formula; symmetry; method; shear modulus [GPa]
Zn7Ga3Ag8Ir3; I-42m; ML-r2SCAN; 39.0